- monolayer WSSe (Se side down) on Ir(110): ML-r2SCAN+rVV10 with HSE06 band edges (remark: this method failed a lab check) n-SBH 1.05 eV
- MgIn3Ge16Ir4 (space group P-42m), neutral Mg vacancy, Mg-rich: ML-r²SCAN E_form 1.77 eV
- V2PTe4 (space group P-1): ML-r2SCAN+rVV10 bulk modulus B 35.3 GPa
- (11-20) ordered Na0.625Li0.375Br surface (space group R-3m): ML-r²SCAN surface formation energy 0.23 J/m^2
- Ba in Ti at 750 K: ML-r²SCAN ΔG_seg at grain boundaries -0.59 eV
- Zr6Zn5In (space group Immm), (011) surface: ML-r²SCAN WF 3.81 eV
- CaNb4O11 (space group P6322), Nb and Ca on each other's sites, charge: 0: ML-r²SCAN energy required to interchange two atoms on nearby lattice sites 2.82 eV
- (1 3 0) PtSe surface (space group P4_2/m), from the bulk band edges: ML-r²SCAN ionization energy 5.60 eV
- BiCdVO5 (space group Pna2_1): ML-r²SCAN orientation-averaged linear expansion coefficient α(300 K) 9.0 ppm/K
- tetragonal YSi2(001)/MoSe2(0001) stack: ML-r2SCAN+rVV10 (remark: this method failed a lab check) ideal work of separation 0.39 J/m^2
- MgBeO2 (space group Pmn2_1): ML-r2SCAN, averaged at 300 K, over all directions direction-averaged hole mass 1.88 m_e
- TaB2(0001)/Zr2N2Te(0001) [P6_3/mmc] interface: ML-r2SCAN+rVV10 with HSE06 band edges (remark: this method failed a lab check) n-SBH -0.11 eV
- amorphous Ge18Si12Sb28Se42 (at.%): an ML model of a learned potential specific mass 4.60 g/cm^3
- La3Ta2Sb2Te6 (space group Cmc2_1): ML-r2SCAN+rVV10 ωp 1.96 eV
- TaO2(100)/4H SiC(10-10) interface: ML-r2SCAN+rVV10 with HSE06 band edges (remark: this method failed a lab check) n-SBH 1.58 eV
- (0 0 1) Hf2Pt3Mn surface (space group P4/nmm): ML-RPBE H adsorption energy (RPBE) -0.23 eV
- VP(10-10)/rhombohedral Ga2O3(0001) interface: ML-r2SCAN+rVV10 with HSE06 band edges (remark: this method failed a lab check) n-SBH 1.67 eV
- PtAl2 on AlP(110): ML-r²SCAN interface energy E_int 1.14 J/m^2
- Mg7Te7As2P2 (space group P-1): ML-r2SCAN+rVV10 average electron effective mass 0.51 m_e
- interface of Y0.5Bi0.5GaO3 with PbSnO3, coherently strained to (001)-oriented BaSnO3: an ML model of a dielectric-dependent hybrid+SOC (remark: this method failed a lab check) band offset VBM(Y0.5Bi0.5GaO3) − VBM(PbSnO3) 0.23 eV
- La4Sc7Ge6 (space group C2/m), La/Sc site exchange, charge: 0: ML-r²SCAN energy required to interchange two atoms on nearby lattice sites 0.89 eV
- MgFeAlS4 (space group I-4): ML-r²SCAN average electron effective mass 7.6 m_e
- ZnSnP2(100)/Cs2O(10-14) heterointerface: ML-r2SCAN+rVV10 with HSE06 band edges band offset VBM(ZnSnP2) − VBM(Cs2O) 0.16 eV
- (0 0 1) K7S4 surface (space group P2_12_12): ML-RPBE O adsorption energy (RPBE) 0.81 eV